Machine-learning estimates, not calculations

formula; method; remark; result
orthorhombic TaNi3(100) grown on orthorhombic Ag3Sn(100); estimated r2SCAN+rVV10; -; work of separation (WoS) 2.87 J/m^2
tetragonal Mo5Ge3(110) grown on cubic NaBr(110); estimated r2SCAN+rVV10; this method failed a lab check: work of separation; work of separation (WoS) 0.69 J/m^2
TaN(10-11) (P-6m2) grown on B32 LiGa(111); estimated r2SCAN+rVV10; -; work of separation (WoS) 2.65 J/m^2
rhombohedral Bi4Se3(0001) grown on cubic CoSi2(111); estimated r2SCAN+rVV10; -; work of separation (WoS) 0.78 J/m^2
hexagonal TiB2(10-11) grown on orthorhombic BaBr2(001); estimated r2SCAN+rVV10; this method failed a lab check: work of separation; work of separation (WoS) 0.7 J/m^2
Cu(111)–C49-structured TiSi2(001) interface; estimated r2SCAN+rVV10; this method has passed no lab check, and failed one on pairs that react; interfacial cleavage energy 2.96 J/m^2
cubic Pd13Te3(100) grown on tetragonal TaAs(001); estimated r2SCAN+rVV10; -; work of separation (WoS) 4.11 J/m^2
monoclinic InTaO4(110) grown on rhombohedral RbSmSe2(10-14); estimated r2SCAN+rVV10; -; work of separation (WoS) 0.86 J/m^2
tetragonal MoB(001) grown on tetragonal TiH2(101); estimated r2SCAN+rVV10; -; work of separation (WoS) 3.23 J/m^2
hexagonal Nb3S4(10-10) grown on orthorhombic perovskite BaTiO3(010); estimated r2SCAN+rVV10; this method failed a lab check: work of separation; work of separation (WoS) 1.36 J/m^2
hexagonal Cd(0001) grown on tetragonal AgAlS2(101); estimated r2SCAN+rVV10; this method failed a lab check: work of separation; work of separation (WoS) 0.72 J/m^2
Cu(111) on Sb2O3(100) (valentinite structure); estimated r2SCAN+rVV10; this method failed a lab check: a work of adhesion's change between two substrates; interfacial cleavage energy 0.49 J/m^2
cubic Laves phase HfMo2(111) grown on orthorhombic BaI2(001); estimated r2SCAN+rVV10; this method failed a lab check: work of separation; work of separation (WoS) 1.19 J/m^2
CsCl-type VTc(110) grown on cubic Pd16S7(110); estimated r2SCAN+rVV10; -; work of separation (WoS) 3.95 J/m^2
P63/m Nb3S4(11-20) on Immm Sr2PdO3(001); estimated r2SCAN+rVV10; this method failed a lab check: work of separation; work of separation (WoS) 0.48 J/m^2
hexagonal Y5Ge3(10-10) grown on antifluorite Na2Te(110); estimated r2SCAN+rVV10; this method failed a lab check: work of separation; work of separation (WoS) 1.02 J/m^2
rhombohedral B13C2(0001) grown on orthorhombic K2SO4(100); estimated r2SCAN+rVV10; this method failed a lab check: work of separation; work of separation (WoS) 0.65 J/m^2
FeB-type TiB(001) grown on hexagonal ZrB2(10-11); estimated r2SCAN+rVV10; -; work of separation (WoS) 3.76 J/m^2
cubic CaO(100) grown on tetragonal CdSnAs2(110); estimated r2SCAN+rVV10; -; work of separation (WoS) 0.44 J/m^2
tetragonal Ta3B2(110) grown on rhombohedral Ti5Al2C3(0001); estimated r2SCAN+rVV10; -; work of separation (WoS) 4.93 J/m^2
Pt(111) on Ti-ended Ti5Si3(10−11) (Mn5Si3 structure); estimated r2SCAN+rVV10; this method has passed no lab check, and failed one on pairs that react; interfacial cleavage energy 5.42 J/m^2
cubic YZn(100) grown on cubic GaAs(100); estimated r2SCAN+rVV10; this method failed a lab check: work of separation; work of separation (WoS) 3.12 J/m^2
cubic Mo3Ga(111) grown on FeSi-type PdGa(111); estimated r2SCAN+rVV10; -; work of separation (WoS) 4.48 J/m^2
hexagonal CaIn2P2(0001) grown on monoclinic As2Te3(100); estimated r2SCAN+rVV10; -; work of separation (WoS) 0.97 J/m^2
I4/mmm WSi2(001) on P63mc CdSe(11-20); estimated r2SCAN+rVV10; this method failed a lab check: work of separation; work of separation (WoS) 1.05 J/m^2
cubic Nb3Sn(110) grown on HfO2(010) (Pbca); estimated r2SCAN+rVV10; this method failed a lab check: work of separation; work of separation (WoS) 2.35 J/m^2
I4/mmm TiAl3(001) on C2/m NbAs2(20-1); estimated r2SCAN+rVV10; -; work of separation (WoS) 2.91 J/m^2
cubic LaCd(110) grown on cubic ZnAl2O4(110); estimated r2SCAN+rVV10; this method failed a lab check: work of separation; work of separation (WoS) 1.6 J/m^2
loellingite FeAs2(010) grown on cubic SiGe(110); estimated r2SCAN+rVV10; -; work of separation (WoS) 1.45 J/m^2
CoAl(110)–SnO2(100) interface; estimated r2SCAN+rVV10; this method failed a lab check: a work of adhesion's change between two substrates; interfacial cleavage energy 2.76 J/m^2
hexagonal Nb3S4(11-20) grown on α-Al(110); estimated r2SCAN+rVV10; -; work of separation (WoS) 0.97 J/m^2
body-centered cubic Na(110) grown on tetragonal Pb2ZrTiO6(110) [perovskite (100)]; estimated r2SCAN+rVV10; this method failed a lab check: work of separation; work of separation (WoS) 1.01 J/m^2